Estimates for ideal, clean interfaces

zircon-type tantalum borate (110)/grossite calcium dialuminate (100)
functional: ML-estimated r2SCAN+rVV10
work of separation (WoS): 1.51 J/m^2

monoclinic Nb<sub>6</sub>C<sub>5</sub> (110)/orthorhombic Zr<sub>3</sub>AlN (010)
functional: ML-estimated r2SCAN+rVV10
work of separation (WoS): 3.93 J/m^2

monoclinic tantalum trisulfide (10-2)/tetragonal dihafnium silicide (001)
functional: ML-estimated r2SCAN+rVV10
work of separation (WoS): 2.96 J/m^2

orthorhombic vanadium monoboride (010)/rhombohedral BiAlO<sub>3</sub> (11-20)
functional: ML-estimated r2SCAN+rVV10
remark: this method failed a lab check: work of separation
work of separation (WoS): 3.52 J/m^2

ruthenium aluminide (110) on a nickel monosilicide (011) (MnP type) substrate
functional: ML-estimated r2SCAN+rVV10
remark: this method has passed no lab check, and failed one on pairs that react
interfacial cleavage energy: 3.61 J/m^2

strontium (001) on a silicon nitride (0001) (β-silicon nitride structure) substrate
functional: ML-estimated r2SCAN+rVV10
remark: this method failed its lab check
interfacial cleavage energy: 1.78 J/m^2

I4/mmm VNi3(001) on P63/mmc Ti(0001)
functional: ML-estimated r2SCAN+rVV10
work of separation (WoS): 5.5 J/m^2

hexagonal technetium (10-11)/orthorhombic iridium monosilicide (011)
functional: ML-estimated r2SCAN+rVV10
work of separation (WoS): 4.22 J/m^2

hexagonal vanadium aluminum carbide (0001)/cubic Laves phase YRh<sub>2</sub> (110)
functional: ML-estimated r2SCAN+rVV10
work of separation (WoS): 4.5 J/m^2

C2/m Pt3Si(11-1) on I4/mmm VNi3(112)
functional: ML-estimated r2SCAN+rVV10
work of separation (WoS): 4.42 J/m^2

cubic scandium dodecaboride (111)/cubic Laves phase LuIr<sub>2</sub> (111)
functional: ML-estimated r2SCAN+rVV10
work of separation (WoS): 6.04 J/m^2

orthorhombic Ti<sub>6</sub>Ge<sub>5</sub> (010)/orthorhombic platinum monogermanide (001)
functional: ML-estimated r2SCAN+rVV10
work of separation (WoS): 2.81 J/m^2

cubic SrPd<sub>2</sub> (100)/orthorhombic YGe<sub>3</sub> (010)
functional: ML-estimated r2SCAN+rVV10
work of separation (WoS): 2.91 J/m^2

cubic tetrairon nitride (110)/orthorhombic nickel monosilicide (001)
functional: ML-estimated r2SCAN+rVV10
work of separation (WoS): 3.7 J/m^2

Pmmn RuB2(100) on Fm-3m DyH2(111)
functional: ML-estimated r2SCAN+rVV10
work of separation (WoS): 2.62 J/m^2

Fm-3m Al(100) on Cmcm ZrSi2(021)
functional: ML-estimated r2SCAN+rVV10
work of separation (WoS): 1.99 J/m^2

Pbcn W2C(111) on Pbam Ti9Se2(010)
functional: ML-estimated r2SCAN+rVV10
work of separation (WoS): 3.87 J/m^2

TiAl3-type NbGa<sub>3</sub> (101)/cubic Ba<sub>3</sub>SnO (100)
functional: ML-estimated r2SCAN+rVV10
work of separation (WoS): 1.73 J/m^2

orthorhombic zirconium digermanide (001)/tetragonal iron platinum (100)
functional: ML-estimated r2SCAN+rVV10
work of separation (WoS): 3.25 J/m^2

copper (111) on a ruthenium diboride (210) (ruthenium diboride type) substrate
functional: ML-estimated r2SCAN+rVV10
remark: this method has passed no lab check, and failed one on pairs that react
interfacial cleavage energy: 3.05 J/m^2

I4/mcm Hf2Ge(101) on P63/mmc Be(10-10)
functional: ML-estimated r2SCAN+rVV10
work of separation (WoS): 2.87 J/m^2

Pm-3m NdZn(100) on C2221 Y3TaO7(010)
functional: ML-estimated r2SCAN+rVV10
remark: this method failed a lab check: work of separation
work of separation (WoS): 1.4 J/m^2

cubic aluminum phosphide (110)/double perovskite tricalcium tungstate (001)
functional: ML-estimated r2SCAN+rVV10
work of separation (WoS): 1.67 J/m^2

cubic iron (100)/orthorhombic Ag<sub>5</sub>SbS<sub>4</sub> (110)
functional: ML-estimated r2SCAN+rVV10
remark: this method failed a lab check: work of separation
work of separation (WoS): 2.38 J/m^2

cubic titanium cobalt antimonide (110)/rhombohedral RbLuS<sub>2</sub> (10-14)
functional: ML-estimated r2SCAN+rVV10
work of separation (WoS): 0.81 J/m^2

cubic SrHg (100)/orthorhombic Y<sub>3</sub>Ge<sub>5</sub> (011)
functional: ML-estimated r2SCAN+rVV10
work of separation (WoS): 1.95 J/m^2

CuAu-type NbIr (100)/monoclinic tantalum diarsenide (20-1)
functional: ML-estimated r2SCAN+rVV10
work of separation (WoS): 3.27 J/m^2

R-3m Bi4Se3(0001) on R-3c Ga2O3(01-12)
functional: ML-estimated r2SCAN+rVV10
remark: this method failed a lab check: work of separation
work of separation (WoS): 0.51 J/m^2

bct indium (110)/C11b TaNi<sub>2</sub> (001)
functional: ML-estimated r2SCAN+rVV10
work of separation (WoS): 2.93 J/m^2

hexagonal sodium phosphide (10-10)/rhombohedral calcium hexafluoroplatinate (01-12)
functional: ML-estimated r2SCAN+rVV10
work of separation (WoS): 1.24 J/m^2

Pm-3m LuPd(110) on P6/mmm YGa2(10-11)
functional: ML-estimated r2SCAN+rVV10
work of separation (WoS): 2.2 J/m^2

Fm-3m ScS(100) on Im-3m W(110)
functional: ML-estimated r2SCAN+rVV10
work of separation (WoS): 2.24 J/m^2